Rough figures, taken from calculations and perturbed at random

1. beta-gallia, S_O–Ti_Ga complex: approximate hybrid DFT (HSE06) transition level above valence band (+1/0) 3.29 eV